A fitted model's guesses (not first-principles results).

ML-r2SCAN+rVV10 run on Ag2HgGeTe3S (Cm) finished: energy distance from the lowest conduction band to the next = 1.50 eV